ML-DFT (r2SCAN) predicts that Li₃Ca₂NbO₆ (C2/m) has an energy distance from the lowest conduction band to the next of 0.23 eV. ML-DFT (r2SCAN) gives BiRhSe₃ (C2/m) an energy distance from the lowest conduction band to the next of 0.38 eV. ML-r2SCAN+rVV10 gives Sn₁₅H₁₁ClO₂ (P1̄) an energy distance from the lowest conduction band to the next of 0.14 eV. ML-DFT (r2SCAN) predicts that Sr₃Cd₃Si₄O₁₄ (P1) has an energy distance from the lowest conduction band to the next of 1.98 eV. ML-r2SCAN+rVV10 gives H₅ClO₆ (P2₁/c) an energy distance from the lowest conduction band to the next of 0.96 eV. ML-r2SCAN+rVV10 gives C24H16Cl2Ti2N2O2 (P-1) an energy distance from the lowest conduction band to the next of 0.02 eV. ML-r2SCAN+rVV10 predicts that CH₅SeSBr₃ (P1) has an energy distance from the lowest conduction band to the next of 0.32 eV. ML-DFT (r2SCAN) gives CsAu(SeO4)2 (P21/c) an energy distance from the lowest conduction band to the next of 0.05 eV. ML-DFT (r2SCAN) predicts that K₂Th(NO₃)₆ (P2₁/c) has an energy distance from the lowest conduction band to the next of 0.00 eV. ML-r2SCAN+rVV10 gives LiCuAgF4 (C2/m) an energy distance from the lowest conduction band to the next of 0.20 eV. ML-DFT (r2SCAN) predicts that Li₂TaVO₆ (Cc) has an energy distance from the lowest conduction band to the next of 0.04 eV. ML-r2SCAN+rVV10 predicts that C₈H₁₂Br₂ (C2/c) has an energy distance from the lowest conduction band to the next of 0.03 eV. ML-DFT (r2SCAN) gives NaTlCdF₆ (P4₂nm) an energy distance from the lowest conduction band to the next of 0.82 eV. ML-DFT (r2SCAN) predicts that Ca₃TiPd₂Se₃O₁₈ (P1̄) has an energy distance from the lowest conduction band to the next of 0.13 eV. ML-DFT (r2SCAN) gives Ba₂ZnCdCl₄F₄ (P2₁) an energy distance from the lowest conduction band to the next of 0.94 eV. ML-r2SCAN+rVV10 predicts that C₁₂H₂₂Br₄O₂ (C2/c) has an energy distance from the lowest conduction band to the next of 0.01 eV.